ML estimates (not first-principles results):

Crystal & Symmetry & Functional & Transverse speed of sound [km s⁻¹] \\
\hline
tetragonal Mn$_2$GaSn & #123 & ML-r²SCAN & 2.44 \\
tetragonal CaNiBO & #129 & ML-r²SCAN & 3.95 \\
triclinic LiPd$_{72}$Si$_{23}$ & #1 & ML-r²SCAN & 2.18 \\
tetragonal La$_3$Zn$_2$SnIr$_{14}$ & #115 & ML-r²SCAN & 2.13 \\